Estimated by a model fitted to DFT

| formula | symmetry | case | method | remark | result |
|---|---|---|---|---|---|
| monoclinic HfO2 | P21/c | F on O's site next to interstitial Cu | ML-estimated HSE06 | shallow levels aren't counted | +2/0 level below the conduction band minimum 1.2 eV |
| α-Al2O3 | - | Fe_Al substitutional defect paired with Li occupying one Al site at nearest-neighbour distance | ML-estimated HSE06 | shallow levels aren't counted | distance of the -2/-3 level below the conduction band 2.76 eV |